Estimated by a model fitted to DFT

W(110) on Sn-ended Zr2SnC(0001) (211 MAX structure) | estimated r2SCAN+rVV10 (remark: this method has passed no lab check, and failed one on pairs that react) | work of separation W$_{sep}$ 3.55 J m-2
interface between Fe(110) and Ti-terminated Ti$_{3}$SiC$_{2}$(0001) (312 MAX type) | estimated r2SCAN+rVV10 (remark: this method has passed no lab check, and failed one on pairs that react) | work of separation W$_{sep}$ 4.69 J m-2
NbB$_{2}$(0001) [P6/mmm]/InP(111)B [F$\bar{4}$3m] interface | estimated r2SCAN+rVV10 (remark: this method failed a lab check: work of separation) | work of separation W$_{sep}$ 3.64 J m-2
Ca(001) on Ca-ended CaSnO3(010) (orthorhombic perovskite structure) | estimated r2SCAN+rVV10 (remark: this method failed a lab check: a work of adhesion's change between two substrates) | work of separation W$_{sep}$ 1.06 J m-2
HfSi(110) [Pnma]/LiBr(100) [Fm$\bar{3}$m] interface | estimated r2SCAN+rVV10 (remark: this method failed a lab check: work of separation) | work of separation W$_{sep}$ 0.46 J m-2
Th(111) [Fm$\bar{3}$m]/LaMg$_{2}$(111) [Fd$\bar{3}$m] interface | estimated r2SCAN+rVV10 | work of separation W$_{sep}$ 2 J m-2
LiPb(11$\bar{2}$0) [R$\bar{3}$m]/YNbO$_{4}$(010) [C2/c] interface | estimated r2SCAN+rVV10 (remark: this method failed a lab check: work of separation) | work of separation W$_{sep}$ 0.79 J m-2
Tm(0001) [P6$_{3}$/mmc]/HfIr$_{3}$(111) [Pm$\bar{3}$m] interface | estimated r2SCAN+rVV10 | work of separation W$_{sep}$ 4.28 J m-2
Fm-3m Ag(100) on Pbam Ru5Si3(010) | estimated r2SCAN+rVV10 | work of separation W$_{sep}$ 2.45 J m-2
P42/mnm MnF2(100) on P-3m1 ZrS2(0001) | estimated r2SCAN+rVV10 | work of separation W$_{sep}$ 0.27 J m-2
Ta$_{2}$B(101) [I4/mcm]/Pt$_{2}$Si$_{3}$(10$\bar{1}$0) [P6$_{3}$/mmc] interface | estimated r2SCAN+rVV10 | work of separation W$_{sep}$ 4.24 J m-2
FeB(110) [Pnma]/InP(100) [F$\bar{4}$3m] interface | estimated r2SCAN+rVV10 (remark: this method failed a lab check: work of separation) | work of separation W$_{sep}$ 1.85 J m-2
interface between Ni(001) and InTaO$_{4}$($\bar{1}$11) (wolframite type) | estimated r2SCAN+rVV10 (remark: this method failed a lab check: a work of adhesion's change between two substrates) | work of separation W$_{sep}$ 1.82 J m-2
ScAl$_{3}$(111) [Pm$\bar{3}$m]/Ni$_{2}$In$_{3}$(0001) [P$\bar{3}$m1] interface | estimated r2SCAN+rVV10 | work of separation W$_{sep}$ 1.83 J m-2
ZrRu(110) [Pm$\bar{3}$m]/Ru(0001) [P6$_{3}$/mmc] interface | estimated r2SCAN+rVV10 | work of separation W$_{sep}$ 4.68 J m-2
YP(100) [Fm$\bar{3}$m]/TiSi$_{2}$(001) [Fddd] interface | estimated r2SCAN+rVV10 | work of separation W$_{sep}$ 1.75 J m-2
P63/mmc BN(0001) on P42/m PdS(001) | estimated r2SCAN+rVV10 | work of separation W$_{sep}$ 0.42 J m-2
ScPd$_{3}$(100) [Pm$\bar{3}$m]/SrMg$_{2}$Sb$_{2}$(0001) [P$\bar{3}$m1] interface | estimated r2SCAN+rVV10 (remark: this method failed a lab check: work of separation) | work of separation W$_{sep}$ 1.97 J m-2
ZrTe$_{5}$(010) [Cmcm]/TiSi$_{2}$(021) [Cmcm] interface | estimated r2SCAN+rVV10 | work of separation W$_{sep}$ 0.61 J m-2
P-3m1 Ag2F(01-11) on Fm-3m SnF3(100) | estimated r2SCAN+rVV10 (remark: this method failed a lab check: work of separation) | work of separation W$_{sep}$ 0.5 J m-2
Si(110) [Fd$\bar{3}$m]/YCuO$_{2}$(10$\bar{1}$0) [P6$_{3}$/mmc] interface | estimated r2SCAN+rVV10 | work of separation W$_{sep}$ 1.53 J m-2
Hf(0001) [P6$_{3}$/mmc]/V$_{2}$AlC(10$\bar{1}$0) [P6$_{3}$/mmc] interface | estimated r2SCAN+rVV10 | work of separation W$_{sep}$ 3.09 J m-2
Pnma SnS(100) on I-42d AgAlSe2(103) | estimated r2SCAN+rVV10 | work of separation W$_{sep}$ 0.34 J m-2
V$_{3}$Ge(110) [Pm$\bar{3}$n]/PtIn$_{2}$(110) [Fm$\bar{3}$m] interface | estimated r2SCAN+rVV10 | work of separation W$_{sep}$ 3.26 J m-2
Cmcm CaAg(111) on P6/mmm AlB2(10-12) | estimated r2SCAN+rVV10 | work of separation W$_{sep}$ 2.07 J m-2
Ta$_{2}$Se(001) [P4/nmm]/Cu$_{3}$VSe$_{4}$(110) [P$\bar{4}$3m] interface | estimated r2SCAN+rVV10 (remark: this method failed a lab check: work of separation) | work of separation W$_{sep}$ 0.48 J m-2
Nb$_{3}$Au(111) [Pm$\bar{3}$n]/VTc(111) [Pm$\bar{3}$m] interface | estimated r2SCAN+rVV10 | work of separation W$_{sep}$ 5.82 J m-2
CuAu$_{3}$(100) [Pm$\bar{3}$m]/TiAl(101) [P4/mmm] interface | estimated r2SCAN+rVV10 | work of separation W$_{sep}$ 3.62 J m-2
P6/mmm ZrB2(10-11) on Ccce AuSn4(001) | estimated r2SCAN+rVV10 | work of separation W$_{sep}$ 1.64 J m-2
interface between Fe(110) and IrO$_{2}$(110) (rutile type) | estimated r2SCAN+rVV10 (remark: this method has passed no lab check, and failed one on pairs that react) | work of separation W$_{sep}$ 3.66 J m-2
FePt(001) [P4/mmm]/NbGe$_{2}$(10$\bar{1}$1) [P6$_{2}$22] interface | estimated r2SCAN+rVV10 | work of separation W$_{sep}$ 3.92 J m-2
HfGe$_{2}$(010) [Cmcm]/Mo$_{2}$N(001) [I4$_{1}$/amd] interface | estimated r2SCAN+rVV10 | work of separation W$_{sep}$ 3.07 J m-2